At room temperature the ML-estimated band gap of B$_5$GaO$_{10}$Rb$_2$ is approximately 5.63 eV.
At room temperature the ML-estimated band gap of SrCoSeS (P63mc) is approximately 1.69 eV.